The following values are all machine-learning estimates of the named functional's results, rather than calculations or measurements. Some random noise has been added.

For a system consisting of an overlayer of Nb (110) on TiAl-terminated antiperovskite-type Ti₃AlC (111) with C at an areal density of 3.3 nm^-2 at the buried interface (remark: not checked against measurements), the surrogate r²SCAN relaxed work of separation (cost per unit area of detaching the film, with the impurity on the more favourable face) is 4.5 J m⁻².
Next is a monovacancy with four C substituted in its first shell in diamond cubic Si (Fd-3m) with an extra Zn atom between lattice sites attached (remark: all defects neutral), where surrogate HSE puts the interstitial-to-cluster binding energy at 4.1 eV.
The work of separation (relaxed, with the impurity staying on whichever surface gives the lower energy) that surrogate r2SCAN+rVV10 assigns to the Zn (0001)-on-TiSi₂ (001) (C49 type) interface carrying 2.8e14 atoms/cm² of B (remark: this method has passed no lab check, and failed one on pairs that react) is 1.4 J m⁻².
When a Mn-on-Ge substitution next to a Be-on-Ge substitution in α-quartz GeO2 (P3121) is treated with surrogate HSE, the binding energy Eb (neutral pair from neutral constituents, energy cost of separating the pair) is about 2.7 eV.
For an interstitial vanadium atom at the junction of Pt and Ge (100) (remark: an idealized interface), the minimum segregation energy (interface minus semiconductor interior, at the most favourable site) expected from surrogate r²SCAN is about -2.4 eV.
We consider a single Ga atom replacing Si sitting between the PdCu₃ (relaxed from COD 5910109) film and the Si (110) surface (remark: an idealized interface), for which the surrogate r²SCAN interfacial dopant segregation energy is -1.2 eV.
The surrogate r²SCAN prediction for the interfacial segregation energy (energy at the preferred interface site, taking the semiconductor interior as zero) of S on the Si sublattice at the plane of contact between Pd₅In₃ and Si (111) (remark: an idealized interface) is -1.78 eV.
Method: surrogate HSE; property: attachment energy (one extra neutral interstitial joining a neutral cluster, positive if bound); structure: the complex formed when F at an interstitial site joins a single SeV defect in Ge; value: about 1.5 eV.
The relaxed work of adhesion for TaN (001) (rock salt type) coated with Cu (001), with Cr at a coverage of 0.62 ML at the boundary (remark: this method has passed no lab check, and failed one on pairs that react), according to surrogate r2SCAN+rVV10, is 4.0 J m⁻².
